These notes report only estimates from a machine-learned model of what the named methods would give, not calculations or measurements. Some random noise has been added.

For an interstitial manganese atom at the CaGe2 (CaSi2 type)/Si(111) interface (remark: an idealized interface), the segregation energy per atom (most stable interface position minus a position inside the semiconductor) at the surrogate DFT (r2SCAN) level of theory is -0.6 eV.
In the case of a single sulfur atom replacing Si sitting between the Fe3Si film and the Si(111) surface (remark: an idealized interface), the best-site segregation energy from surrogate DFT (r2SCAN) is about -2.1 eV.
Question: For nitrogen at an interstitial site at the boundary between Si(100) and a film of TaGe2 (remark: an idealized interface), what is the energy of segregation (dopant at the optimal interface site minus dopant in the semiconductor) in surrogate DFT (r2SCAN)? Answer: -2.2 eV.
The surrogate DFT (r2SCAN) dopant segregation energy for a single selenium atom replacing Si at the interface of Si(100) with an overlayer of Zr5Ge3 (remark: an idealized interface) is -3.2 eV.
Within surrogate DFT (r2SCAN), the energy of segregation (dopant at the optimal interface site minus dopant in the semiconductor) for an interface between YNi and Ge(110) containing an extra molybdenum atom between lattice sites (remark: an idealized interface) comes to about -2.8 eV.
Property: bulk-to-interface segregation energy; system: a substitutional selenium atom at an interface site in the TaSi2/Ge(111) stack (remark: an idealized interface); surrogate DFT (r2SCAN) value: -2.0 eV.
Evaluating the dopant segregation energy (best interface site relative to the semiconductor interior, negative if the interface is preferred) for the Sb/SiGe(110) interface with the Ag_i defect (remark: an idealized interface) with surrogate DFT (r2SCAN) gives about -2.3 eV.
In the case of zirconium at an interstitial site at the interface of PdGe on Si(100) (remark: an idealized interface), the interface segregation energy (lowest-energy interface site minus semiconductor bulk site) from surrogate DFT (r2SCAN) is -2.40 eV.
The surrogate DFT (r2SCAN) prediction for the energy of segregation (dopant at the optimal interface site minus dopant in the semiconductor) of the Fe_i defect at the Ge(111) face beneath a layer of Zr5Ge3 (remark: an idealized interface) is -2.77 eV.
As for an interstitial iron atom at the buried interface of CoSi2-covered Si(111) (remark: an idealized interface), the segregation energy (best interface site versus semiconductor bulk, negative values favour pile-up) with surrogate DFT (r2SCAN) comes out at about -2.79 eV.
Estimated segregation energy (final minus initial energy as the dopant leaves the semiconductor interior for the best interface site) for one chlorine atom in an interstitial position where K meets Si(111) (remark: an idealized interface) (surrogate DFT (r2SCAN)): -7.56 eV.
